crystal, symmetry, system, theory, remark, trap level E_t − E_v (-/0) [eV]
Sc2O3, Ia-3, Zn on Sc's site, ML-r2SCAN with HSE06 band edges, further charges may be stable, 1.16
AgIn3P2Se2, P-4m2, germanium on the phosphorus site, ML-r2SCAN+rVV10 with HSE06 band edges, further charges may be stable, 0.26
Fe3SnSe4, P-43m, Al on Sn's site, ML-r2SCAN+rVV10 with HSE06 band edges, further charges may be stable, 0.66
Zn2SnSiP4, I-4, B on Si's site, ML-HSE06, further charges may be stable, 0.05
SnGeO4, I41md, Mg on Sn's site, ML-DD-RSH-CAM, further charges may be stable, 1.72
CdIn4As4S, R3m, magnesium on the indium site, ML-r2SCAN with HSE06 band edges, further charges may be stable, 0.04
Zn2TeSe, Cm, Li on Zn's site, ML-r2SCAN+rVV10 with HSE06 band edges, further charges may be stable, 0.04
BaCuSi2P3, P21/m, Sn on P's site, ML-HSE06, further charges may be stable, 0.61
AgSbSeS, Pnma, missing antimony atom, ML-r2SCAN+rVV10 with HSE06 band edges, further charges may be stable, 0.36
ordered Mg0.5Zn0.5Se, P-4m2, iron on the magnesium site, ML-r2SCAN+rVV10 with HSE06 band edges, further charges may be stable, 2.96
B1 aluminum nitride, -, magnesium on the aluminum site, ML-DD-RSH-CAM, further charges may be stable, 0.30
lithium niobite (LiNbO2), R3m, nitrogen on the oxygen site, ML-r2SCAN with HSE06 band edges, further charges may be stable, 0.08
Sr2Ta2O7, C2/m, interstitial O, ML-HSE06, further charges may be stable, 2.95
y-yttrium disilicate, -, zirconium on the yttrium site, ML-r2SCAN with HSE06 band edges, further charges may be stable, 6.63
vanadium pentoxide (V2O5), Cc, silicon on the vanadium site, ML-HSE06, further charges may be stable, 0.68
tellurium dioxide (TeO2), P41212, nitrogen on the tellurium site, ML-r2SCAN with HSE06 band edges, further charges may be stable, 1.32